Cl2H12N16O2S in P-1 by ML-r2SCAN+rVV10 → hole mass 12.4 m_e
Si0.59Y0.41O0.99N0.53 glass by ML-HSE (remark: a learned potential made the glass) → predicted gap with tail states 4.42 eV
DyRu2Si2 in I4/mmm by ML-r²SCAN (remark: without LO-TO splitting) → top optical phonon 418 cm⁻¹
Ti3Y on amorphous SiO2 by ML-r²SCAN (remark: a learned potential made the glass; this method failed a lab check) → effective work function 3.27 eV
C14H14ClNO2S in P-1 by ML-r2SCAN+rVV10 → hole mass 11.1 m_e
AsCa3N in C2/m by ML-HSE → electronic permittivity 6.97
Li2Mg2O12S3 in Pbcn, point defect Cl(O) by ML-HSE (remark: further charges may be stable) → transition level above valence band (0/-1) 3.97 eV
CrReS8Y3 in P-43n by ML-r2SCAN+rVV10 → mean linear thermal expansion at 300 K 10.0 ppm/K
bcc molybdenum, dilute-limit Zn incorporation by ML-r²SCAN → heat of solution from its element 0.47 eV
Rb2CuP in Pnma, (001) surface, from the bulk band edges by ML-HSE → ionization potential 2.03 eV
InTi6Zn in Pm-3 by ML-GGA-PBEsol → resistivity at 300 K 74 μΩ cm
Co2HfPd in I4/m by ML-r²SCAN → bulk modulus 171 GPa
Pd(110)/SrMg(100) interface by ML-r2SCAN+rVV10 (remark: this method failed a lab check) → work of separation 3.80 J/m²
ZrO2/SiO2-doped PbO glass (10 mol% ZrO2 and 8 mol% SiO2) by ML-r2SCAN+rVV10 (remark: a learned potential made the glass) → formation energy -1.73 eV/atom
interface between Pt(001) and rutile-type TiO2(101) by ML-r2SCAN+rVV10 with HSE06 band edges → electron barrier 0.95 eV
Au2ZnZr in P-3m1 by ML-r²SCAN → shear modulus 27.7 GPa
KMgF3(100)/CrSBr(001) heterostructure by ML-r2SCAN+rVV10 with HSE06 band edges → valence offset (film less substrate) -1.89 eV
Nb2Se3(10-1) contact to trigonal Si(10-10) by ML-r2SCAN+rVV10 with HSE06 band edges (remark: this method failed a lab check) → electron barrier 0.61 eV
AgBaS4V in P2_1/m by ML-HSE → predicted band gap 2.01 eV
CuGeInS4 in I-4, point defect V(S) by ML-r2SCAN with HSE06 band edges (remark: further charges may be stable) → transition level above valence band (0/-1) 1.97 eV
BaPt3Te3 (001) surface in Fmm2 by ML-r2SCAN+rVV10 → surface energy 0.47 J/m²
monolayer Sb2Te3 on ZrSiS by ML-r2SCAN+rVV10 with HSE06 band edges (remark: this method failed a lab check) → electron barrier 0.22 eV
KAlV2O7 in C2, (100) surface by ML-r2SCAN+U → ionization potential 6.79 eV
Zr0.48Ba0.26Al0.17Ge0.09O0.74N0.61 glass by ML-r2SCAN with HSE06's shift (remark: a learned potential made the glass; this method failed a lab check) → predicted Tauc gap 3.25 eV
InAs/Al0.125Ga0.875As, (001) orientation, at the in-plane lattice constant of GaAs by ML-HSE06 + SOC (remark: this method failed a lab check) → electron barrier from the first layer into the second 0.68 eV
β-In0.5Ga1.5O3/β-Al0.5Ga1.5O3, (−201) orientation, at the in-plane lattice constant of β-Al1.5Ga0.5O3 by an ML model of a dielectric-dependent hybrid + SOC (remark: this method failed a lab check) → hole barrier from the first layer into the second 0.41 eV
AgCdNaS2 in P3m1 by ML-r²SCAN → mean electron mass 0.173 electron masses
AgZnAl in P-3m1, (11-21) surface by ML-r²SCAN → surface energy 0.79 J/m²
C5H8AgBrN2 (11-1) surface in C2/c, from the bulk band edges by ML-HSE → ionization potential 6.28 eV
Sr3Ag2 in R-3 by ML-r²SCAN → resistivity at 300 K 43.2 μΩ cm
K4TlSc3O8 in R-3m by ML-r²SCAN → hole mass 2.01 m_e
Al0.6875Ga0.3125N/Mg0.1875Zn0.8125O, (0001) orientation, at the in-plane lattice constant of In0.3125Al0.5625Ga0.125N by ML-HSE06 + SOC (remark: this method failed a lab check) → electron barrier from the first layer into the second -0.86 eV